Machine-learning estimates for real and hypothetical materials (not calculations):

| compound | symmetry | system | theory | remark | result |
|---|---|---|---|---|---|
| ScCu2Ga/BP(110) Schottky contact | - | - | ML-r2SCAN with HSE06 band edges | this method failed a lab check | Schottky barrier Φn 1.33 eV |
| a-SiO2/a-HfO2 (oxide layer: 75% Li + 25% Te) | - | - | ML-r²SCAN | a learned potential made the glass; this method failed a lab check; the HfO2 is largely crystalline | gate threshold voltage shift -0.940 V |
| tungsten palladium phosphide (W3Pd4P4) | Immm | - | ML-r²SCAN | - | formation energy -0.30 eV/atom |
| Au2Ga | Pmmm | - | ML-r²SCAN | - | plasma frequency ωp 7.10 eV |
| CClN | Pmmn | - | ML-HSE06+D3 | - | estimated E_gap 6.77 eV |
| AgCrK3Se9Zr | Imma | Va_Cr | ML-r2SCAN with HSE06 band edges | further charges may be stable | trap level Et − Ev (0/+) 0.25 eV |
| Hg0.5625Cd0.4375S0.125Se0.875/MgSe on ZnTe(001) | - | - | ML-HSE06 with spin–orbit coupling | this method failed a lab check | valence band discontinuity ΔEv (positive if higher in Hg0.5625Cd0.4375S0.125Se0.875) 0.99 eV |
| intermetallic Sc2Pd5Fe | P21/c | - | ML-r²SCAN | - | plasma frequency ωp 2.80 eV |
| AlInS4Si | I222 | In_Al | ML-r2SCAN with HSE06 band edges | further charges may be stable | trap level Et − Ev (-/0) 1.90 eV |
| HgZn2Se3 | Cc | - | ML-GW (G0W0@r2SCAN) | - | estimated E_gap 1.52 eV |
| LaInO3/NaTa0.5Sb0.5O3 heterojunction, coherently strained to (001)-oriented Sr0.5Pb0.5Sn0.75Ti0.25O3 | - | - | an ML model of a dielectric-dependent hybrid with spin–orbit coupling | this method failed a lab check | conduction band discontinuity ΔEc (positive if higher in NaTa0.5Sb0.5O3) -0.80 eV |
| Au(001) on WC-ended W2C(110) (ζ-Fe2N structure) | - | - | ML-r2SCAN+rVV10 | this method failed a lab check | work of separation 3.03 J/m2 |
| Hf3Te2(001) on a ZnGa2O4(100) substrate | - | - | ML-r2SCAN+rVV10 | this method failed a lab check | work of separation 0.63 J/m2 |
| W4Zn3 | Cm | (010) surface | ML-r²SCAN | - | workfunction 4.65 eV |
| silver rhodium boride (AgRh3B) | Pm-3m | (100) slab | ML-PBEsol | - | surface energy γ 1.99 J/m2 |
| CaF2(111) on SrMg2Bi2(0001) | - | - | ML-r2SCAN+rVV10 with HSE06 band edges | - | valence band discontinuity ΔEv (positive if higher in CaF2) -7.06 eV |
| intermetallic NbRh4In3 (100) | Im-3m | - | ML-r²SCAN | - | workfunction 4.15 eV |
| gallium titanium oxide (Ga2Ti43O22) | P3m1 | (10-10) slab | ML-r²SCAN | - | surface energy γ 1.87 J/m2 |
| lithium gallium telluride (LiGaTe2) | I-42d | Li_Ga, in the growth environment that most promotes this defect | ML-r2SCAN+rVV10 with HSE06 band edges | further charges may be stable | formation energy ΔEf with the Fermi level at the center of the bandgap 0.73 eV |
| HfGa3/Si(110) Schottky contact | - | - | ML-r²SCAN | - | interfacial energy 0.98 J/m2 |
| intermetallic Sr3RhZn | Pmmn | - | ML-r²SCAN | - | formation energy -0.22 eV/atom |
| RbHoO2(0001) on Ta2O5(100) | - | - | ML-r2SCAN+rVV10 with HSE06 band edges | 4f levels left out | valence band discontinuity ΔEv (positive if higher in RbHoO2) 3.88 eV |
| AtK3O6Rb2 (31-1) | C2/m | from the bulk band edges | ML-r²SCAN | - | VBM depth below vacuum 4.10 eV |
| chromium niobium nitride (CrNbN2) | R-3m | neutral Va_N, nitrogen chemical potential at its upper limit | ML-r²SCAN | - | formation enthalpy 2.01 eV |
| Y0.5Bi0.5ScO3/LaScO3 heterojunction, coherently strained to (001)-oriented SrTiO3 | - | - | an ML model of a dielectric-dependent hybrid with spin–orbit coupling | this method failed a lab check | valence band discontinuity ΔEv (positive if higher in Y0.5Bi0.5ScO3) 1.01 eV |
| zinc titanium oxide (ZnTiO3) | R-3 | F_O, in the growth environment that most promotes this defect | ML-r2SCAN with HSE06 band edges | further charges may be stable | formation energy ΔEf with the Fermi level at the center of the bandgap -0.64 eV |
| ordered RbBr0.5Cl0.5 (100) | C2/c | from the bulk band edges | ML-HSE06 | - | VBM depth below vacuum 6.57 eV |
| zinc antimonide (ZnSb) | Cmce | - | ML-r2SCAN+rVV10 | - | K0 57 GPa |
| zinc nickel oxide (ZnNiO2) | P4/m | - | ML-HSE06 | - | static k value 8.8 |
| manganese tin oxide (Mn2Sn3O8) | P63mc | neutral Va_O, oxygen chemical potential at its upper limit | ML-r2SCAN+U | - | formation enthalpy 3.85 eV |
| intermetallic CaMnIn5 | P4/mmm | - | ML-r²SCAN | - | K0 47.2 GPa |
| intermetallic TaFeBe | Cmcm | - | ML-r²SCAN | - | K0 184 GPa |